ML estimates for real and hypothetical materials.

[ML-r2SCAN] Sc4Zr3Ca (space group Pmmm): universal anisotropy index = 0.86